1. Cs$_3$YO$_8$ [No. 121]: ML-DFT (r2SCAN) spacing of the two lowest CBs 0.19 eV
2. BeTa2O6 [C2/c], at 300 K: ML-r²SCAN+U wave-like tunneling share of κ$_L$ in percent 4.7
3. LaGa2In4 [I4/mmm]: ML-DFT (r2SCAN) D(E$_F$) with spin-orbit interaction 0.412 per eV per atom
4. Si3Ag6Te6Se2S [Cmce]: ML-DFT (r2SCAN) r²SCAN energy gap without spin-orbit interaction 0.99 eV